Rough figures, taken from calculations and perturbed at random.

Note on Cu in an interstitial position paired with Al on a lattice site (Cuᵢ–Al_Si) in Si: binding energy (positive if they attract) (Fermi level at the conduction band's bottom) with approximate HSE06 is 0.53 eV.
Question: For Sr on Hf's site next to a vacancy of O in HfO2 (Pca21), what is the binding energy (positive if they attract) (Sr_Hf(-2) + v_O(0) → Sr_Hf–v_O(-2)) in approximate PBE0? Answer: about 0.3 eV.
For a vacancy on the Si sublattice paired with substitutional Ga on the Si site (VSi–GaSi) in 4H-SiC (remark: Ga_Si–v_Si(-1) can rearrange into a lower defect; Ga_Si–v_Si can rearrange into a lower defect; v_Si can rearrange into a lower defect), the approximate r2SCAN binding energy (positive if they attract) (Ga_Si(-1) + v_Si(0) → Ga_Si–v_Si(-1)) is -0.2 eV.
We report the approximate HSE06 binding energy (positive if they attract) (Re_Mo(+1) + v_S(-1) → Re_Mo–v_S(0)) for a vacancy on the S sublattice paired with substitutional Re on the Mo site (VS–ReMo) in molybdenite (MoS₂) (No. 194) (remark: the donor level of Re_Mo is probably too deep) as about 1.1 eV.
Here the binding energy (positive if they attract) (In_Ga(0) + Se_As(+1) → In_Ga–Se_As(+1)) for substitutional Se on the As site paired with substitutional In on the Ga site (SeAs–InGa) in GaAs is given by approximate r2SCAN as about 0.37 eV.
For a system consisting of H in an interstitial position paired with substitutional Fe on the Ga site (Hᵢ–Fe_Ga) in GaN, the approximate HSE06 binding energy (positive if they attract) (Fe_Ga(0) + H_i(+1) → Fe_Ga–H_i(+1)) is about 0.38 eV.
Estimated binding energy (positive if they attract) (Ca_Al(-1) + v_Al(+1) → Ca_Al–v_Al(0)) for a vacancy on the Al sublattice paired with substitutional Ca on the Al site (VAl–CaAl) in alpha-Al₂O₃ (remark: Ca_Al–v_Al(0) can rearrange into a lower defect; Ca_Al–v_Al can rearrange into a lower defect; the host may rearrange around v_Al(+1); v_Al can rearrange into a lower defect) (approximate PBE0): 1.39 eV.
The approximate HSE06 result for the binding energy (positive if they attract) (Fermi level at mid-gap) of Y on Zr's site next to interstitial H in monoclinic ZrO2 (P21/c) is about 0.23 eV.
For substitutional N on the O site paired with substitutional N on the O site (NO–NO) in β-Ga₂O₃ (No. 12), we find the approximate PBE0 binding energy (positive if they attract) (N_O(0) + N_O(0) → N_O–N_O(0)) to be about 2.13 eV.
Using approximate HSE06, we find that the binding energy (positive if they attract) (As_Si(+1) + v_Si(-2) → As_Si–v_Si(-1)) for a vacancy on the Si sublattice paired with substitutional As on the Si site (VSi–AsSi) in zinc-blende SiGe (long-range-ordered alloy) (remark: As_Si–v_Si(-1) can rearrange into a lower defect) is about 0.47 eV.
Next is substitutional S on the N site paired with substitutional Mg on the B site (SN–MgB) in c-BN, where approximate PBE0 puts the binding energy (positive if they attract) (Mg_B(-1) + S_N(+1) → Mg_B–S_N(0)) at -0.2 eV.
Based on approximate r2SCAN, the binding energy (positive if they attract) (N_O(+5) + H_i(+1) → N_O–H_i(+6)) for H in an interstitial position paired with substitutional N on the O site (Hᵢ–N_O) in HfO₂ (No. 29) (remark: the host may rearrange around N_O–H_i(+6); N_O–H_i(+6) may not be converged; the host may rearrange around N_O(+5); N_O(+5) may not be converged) is estimated at -0.58 eV.
In approximate HSE06, the binding energy (positive if they attract) (Fermi level at mid-gap) associated with N on O's site next to a vacancy of O in hexagonal La2O3 (P-3m1) (remark: a level of N_O–v_O may be missing) is 0.55 eV.
For substitutional Hf on the Al site paired with substitutional Ca on the Al site (HfAl–CaAl) in AlN, approximate r2SCAN gives the binding energy (positive if they attract) (Ca_Al(-1) + Hf_Al(0) → Ca_Al–Hf_Al(-1)) as 0.19 eV.
Approximate r2SCAN | Mg on Hf's site next to interstitial Li in monoclinic HfO2 (P21/c) | binding energy (positive if they attract) (Mg_Hf(-2) + Li_i(+1) → Mg_Hf–Li_i(-1)) | about 0.74 eV
The binding energy (positive if they attract) (Ga_As(0) + Te_As(+1) → Ga_As–Te_As(+1)) that approximate r2SCAN assigns to substitutional Te on the As site paired with antisite Ga on the As sublattice (TeAs–GaAs) in GaAs is about 0.07 eV.
Entry for Al on C's site next to interstitial C in C (Fd-3m) (remark: Al_C–C_i(+3) has rearranged away from the named sites; Al_C–C_i(+3) may not be converged): approximate HSE06 binding energy (positive if they attract) (Al_C(+1) + C_i(+1) + h⁺ → Al_C–C_i(+3)) = 4.86 eV.
